Calculated results with some random noise added

approximate HSE06 gives substitutional N on the O site with Y on the Zr sublattice as its nearest neighbour in m-ZrO2 a +1/-2 level relative to the VBM of 2.5 eV.

approximate HSE06 gives the first-neighbour pair formed by Ti on the Si sublattice and the Si monovacancy in 4H-SiC [P63mc] (remark: Ti_Si–v_Si can rearrange into a lower defect) a -2/-3 charge-state transition energy above the VBM of 2.96 eV.